| formula | symmetry | system | theory | remark | result |
|---|---|---|---|---|---|
| TaV$_{3}$(110) surface | Fm$\bar{3}$m, no. 225 | - | ML-DFT-r2SCAN | - | work function 4.71 eV |
| a-Ge-B-Ca-O (cation ratio Ge:B:Ca = 66:23:11) | - | - | ML-DFT-r2SCAN | a learned potential made the glass | static dielectric constant 6.62 |
| Al$_{19}$CrO$_{30}$ | P1, no. 1 | - | ML-r2SCAN+U and HSE06 | - | static dielectric constant 8.9 |
| ZrU2S | Cmcm | (114) surface | ML-RPBE | - | adsorption energy of H by RPBE -0.73 eV |
| amorphous SiO2/HfO2 with an oxide layer of 75% Be and 25% Pr | - | - | ML-DFT-r2SCAN | a learned potential made the glass; this method failed a lab check; the HfO2 is largely crystalline | threshold shift -0.154 V |
| tin(101) on a Ba$_{2}$Nb$_{5}$O$_{9}$(001) substrate | - | - | ML-r2SCAN+rVV10 | this method failed a lab check | work of separation 0.98 J/m² |
| Cu$_{24}$O$_{28}$Pt$_{7}$Se | P1, no. 1 | - | ML-DFT-HSE06 | - | estimated band gap 1.25 eV |
| AgCuGe$_{4}$La$_{2}$Pd$_{2}$ | I4/m, no. 87 | - | ML-DFT-r2SCAN | - | plasma frequency 4.34 eV |
| GaIr$_{2}$Pt(110) surface | P4/mmm, no. 123 | - | ML-DFT-r2SCAN | - | surface energy 2.06 J/m² |
| Ru2O5 | C2221 | - | ML-r2SCAN+rVV10 | - | formation energy -1.03 eV per atom |
| AmK$_{5}$O$_{6}$(001) surface | C2/m, no. 12 | - | ML-r2SCAN+D4 | - | ionization energy 2.25 eV |
| Mn2RuSn | Cmmm | (151) surface | ML-DFT-r2SCAN | - | surface energy 1.35 J/m² |